According to an ML model of a dielectric-dependent hybrid+SOC, β-(Al0.75In0.25)2O3/β-Ga2O3, pseudomorphic on β-Al0.25Ga1.75O3(010) (remark: this method failed a lab check) has a conduction band offset (β-Ga2O3 relative to β-Al1.5In0.5O3) of -0.80 eV.
At the ML-r2SCAN on a learned potential's paths level, V(Ag) migration in trechmannite (AgAsS2) (ion charge: 1, path: the easiest) shows a diffusion barrier of 0.44 eV.
According to ML-r2SCAN with HSE06 band edges, the LaRh2/Si(110) contact, with interfacial Sc (remark: this method failed a lab check) has an n-type barrier height of 0.51 eV.
At the ML-HSE06 level, NiS [P63/mmc] (remark: without LO-TO splitting) shows a highest Γ-point phonon frequency of 343 cm^-1.